Estimates, from a fitted model

Columns: ML-estimated Debye temperature [K]; ML-estimated thermal conductivity k [W/(cm K)]; ML-estimated melting point [kelvin]; ML-estimated heat of formation [eV/atom]; ML-estimated bulk modulus [GPa]
HgRuTe: 200 0.062 1196 -0.12 99
MnO0.85N0.15: 470 0.0443 1774 -1.73 136
FeCe2CrO6: 450 0.0410 2219 -3.01 167
Sm0.05Ce0.95Lu2Si2: 260 0.0171 1961 -0.80 73
Hf3Be9Ca2: 430 0.294 1649 -0.13 88
Ni5Si2Ta3: 350 0.062 1859 -0.54 232
Ce2.85Ho0.15Ni1.89Al7: 340 0.067 1397 -0.57 84
Fmmm In2Rh5Si4: 360 0.178 1560 -0.68 172
LaSr0.4Ba0.6NiO4: 370 0.0336 1786 -2.69 122
P4/nmm LaGdS2O: 290 0.0163 1955 -2.94 87
Nb2GePt: 320 0.083 1855 -0.60 213
Rb2Si2PdS6: 200 0.0124 973 -1.05 18.4
Ca6AsHRu3O13: 410 0.0213 1594 -2.33 104
LaRh2Sc2: 210 0.119 1434 -0.78 88
BaSrSi3O8: 440 0.0173 1753 -3.34 75
CrTaS2: 330 0.0467 1824 -1.04 120